Properties predicted by machine learning for possibly hypothetical materials (not simulated directly):

[ML-r2SCAN with HSE06's shift] amorphous Si56Sn44 oxynitride with 34% N (remark: a learned potential made the glass; this method failed a lab check): predicted Tauc gap = 3.25 eV